These calculated values have been blurred a little, so none is exact

With approximate DFT-HSE06, we obtain for Au on Si's site next to interstitial Cr in diamond cubic Si (Fd-3m) an association energy for Au<sub>Si</sub><sup>0</sup> + Cr<sub>i</sub><sup>+</sup> -> (Au<sub>Si</sub>–Cr<sub>i</sub>)<sup>+</sup> (positive if bound) of 0.87 eV.
With approximate DFT-HSE06, we obtain for the (N<sub>O</sub> + Sr<sub>Hf</sub>) complex in o-HfO<sub>2</sub> (No. 29) (remark: the host may rearrange around N_O–Sr_Hf(+5); N_O–Sr_Hf(+5) may not be converged; the host may rearrange around N_O(+5); N_O(+5) may not be converged) an association energy for N<sub>O</sub><sup>5+</sup> + Sr<sub>Hf</sub><sup>0</sup> -> (N<sub>O</sub>–Sr<sub>Hf</sub>)<sup>5+</sup> (positive if bound) of 1.64 eV.